Within ML-hybrid DFT (HSE06), a Nb-on-Hf substitution (Nb_Hf) in hafnium disulphide (HfS2) (R-3m, #166) (remark: further charges may be stable) is found to have a transition level below conduction band (+1/0) of 0.81 eV.
A native Pd interstitial (Pd_i) in Pd3Ta2S8 (Pbam, #55) was studied in ML-r²SCAN with HSE06 band edges (remark: further charges may be stable), where its transition level below conduction band (+1/0) equals 0.61 eV.